Values estimated by a neural network for known or invented materials

Calculations on KDySe2 (space group R-3m) with ML-r2SCAN and r2SCAN+rVV10 yield a refractive index of 2.2. With ML-r2SCAN and r2SCAN+rVV10, we obtain for Ca4SnTe5 (space group I4/m) a refractive index of 2.9. With ML-r2SCAN+U and HSE06, we obtain for ZnAsMoO4 (space group C2/c) a refractive index of 2.1. Calculations on Y3InO6 (space group R-3) with ML-HSE06, on the structure from r2SCAN+U, of the electrons alone, at long wavelengths yield a refractive index of 1.9.